* ZrZn2 on AlGaN2(0001): ML-r2SCAN interface energy -0.47 J m⁻²
* Ti2AlN/Ga2AsSb (110): ML-r2SCAN interface energy -0.30 J m⁻²
* GdSi2/AlGaN2 (000-1): ML-r2SCAN interface energy 0.37 J m⁻²
* Ni2In3 on Si(111), with segregated Li: ML-r2SCAN interface energy 0.43 J m⁻²